About these data: all values are estimated by a machine-learned model of the named method and are neither calculated nor measured. Some random noise has been added.

The short answer is that the ML-predicted r2SCAN meta-GGA interfacial work of separation (both surfaces relaxed, impurity retained by the one that binds it more strongly) for the TiN(001)/TaN-terminated Ta₂N(1̄21̄1) junction incorporating 8.8e14 atoms/cm² of N (remark: not checked against measurements) is about 0.2 J m-2.
The relaxed work of separation obtained with ML-predicted r2SCAN meta-GGA for RuO₂(110) coated with Pt(001), with 4.1 atoms/nm² of N at the boundary (remark: not checked against measurements) is 1.43 J m-2.
The ML-predicted r2SCAN meta-GGA value of the relaxed work of separation (impurity left on the energetically preferred surface) for the Al(001)/MgB₂(101̄1) interface after the addition of an amount of F equivalent to 0.12 ML (remark: not checked against measurements) is 1.84 J m-2.
System: the Ag(001)-on-TiN(110) interface carrying 1.2e15 C atoms per square centimetre (remark: this method has passed no lab check, and failed one on pairs that react); functional: ML-predicted r²SCAN+rVV10; relaxed separation energy per unit area: about 1.6 J m-2.
Property: separation energy per unit area (after relaxation, impurity kept on the side that minimizes the energy); system: the Sn(100)-on-tetragonal zirconia-type ZrO₂(001) interface carrying H impurities at 9.2e14 cm⁻² (remark: this method failed a lab check: a work of adhesion's change between two substrates); ML-predicted r²SCAN+rVV10 value: 0.4 J m-2.
Using ML-predicted r2SCAN meta-GGA, we find that the work of adhesion (energy per area to part the interface into relaxed surfaces, leaving the impurity where the energy is lower) for the Sn(100)/Hf-terminated HfB₂(0001) junction incorporating 0.80 ML of S (remark: not checked against measurements) is about 0.18 J m-2.
Result for Ti-terminated PbTiO₃(100) coated with Ru(0001), with C impurities at 2.3e14 cm⁻² at the boundary (remark: this method failed a lab check: a work of adhesion's change between two substrates), ML-predicted r²SCAN+rVV10 level, relaxed work of adhesion: about 1.7 J m-2.
ML-predicted r2SCAN meta-GGA puts the work of separation (relaxed, with the impurity staying on whichever surface gives the lower energy) for an interface holding S impurities at 1.2e15 cm⁻² between TiAl(101) and baddeleyite-type HfO₂(111) (remark: not checked against measurements) at 0.0 J m-2.
